| compound | theory | density ρ [g/cm3] |
|---|---|---|
| amorphous Ge27As7Te66 | an ML model of a learned potential | 5.29 |
| a-Sr0.37Al0.37Si0.26O1.45 | an ML model of a learned potential | 3.38 |
| amorphous silicon lanthanum tantalum oxynitride (La/(Si+La+Ta) = 0.34, Ta/(Si+La+Ta) = 0.25, N/(N+O) = 0.39) | an ML model of a learned potential | 5.70 |
| amorphous Al64B36 oxide | an ML model of a learned potential | 2.71 |
| amorphous Ge22Se78 | an ML model of a learned potential | 3.93 |
| a-Si0.44Al0.32Y0.24O1.72 | an ML model of a learned potential | 3.17 |
| a-Al0.14As0.09Se0.77 | an ML model of a learned potential | 4.00 |
| a-Ge0.42As0.23S0.35 | an ML model of a learned potential | 3.95 |